These calculated values have been blurred a little, so none is exact.

System: N on O's site next to interstitial H in alpha-SnO (P4/nmm); functional: approximate HSE06; binding energy E_b (neutral pair from neutral constituents, positive if bound): 1.25 eV.
For the Ge–Ca complex (Ge_Zr–Ca_Zr) in monoclinic zirconium(IV) oxide (remark: the host may rearrange around Ca_Zr–Ge_Zr(0); the host may rearrange around Ca_Zr(0)), we find the approximate HSE06 binding energy E_b (neutral pair from neutral constituents, positive if bound) to be 0.61 eV.
For the H–Mg complex (H_i–Mg_Cu) in red copper oxide (#224) (remark: the host may rearrange around Mg_Cu–H_i(0)), the approximate HSE06 binding energy E_b (neutral pair from neutral constituents, positive if bound) is 2.34 eV.
This section concerns the Sn–B complex (Sn_Ge–B_Si) in zinc-blende Si0.5Ge0.5 (ordered alloy) (remark: B_Si–Sn_Ge(-1) can rearrange into a lower defect; B_Si(-1) can rearrange into a lower defect; Sn_Ge(0) can rearrange into a lower defect), whose binding energy E_b (neutral pair from neutral constituents, positive if bound) in approximate HSE06 is about -0.20 eV.
For a system consisting of interstitial H next to interstitial H in BN (F-43m), the approximate HSE06 binding energy E_b (neutral pair from neutral constituents, positive if bound) is about 3.80 eV.
In the approximate HSE06 description of In on Hf's site next to interstitial Li in monoclinic HfO2 (P21/c), the binding energy E_b (neutral pair from neutral constituents, positive if bound) is about 5.4 eV.
We consider the Hf–Al complex (Hf_Ga–Al_Ga) in β-gallium sesquioxide, for which the approximate HSE06 binding energy E_b (neutral pair from neutral constituents, positive if bound) is -0.2 eV.
The approximate HSE06 binding energy E_b (neutral pair from neutral constituents, positive if bound) for the Ti–S complex (Ti_Si–S_C) in 4H-carborundum is 1.77 eV.
The predicted binding energy E_b (neutral pair from neutral constituents, positive if bound) for the vacancy–P complex (V_Si–P_Si) in zircon-type hafnium(IV) silicate (remark: P_Si–v_Si can rearrange into a lower defect; v_Si(0) can rearrange into a lower defect; v_Si can rearrange into a lower defect), using approximate HSE06, is 4.6 eV.
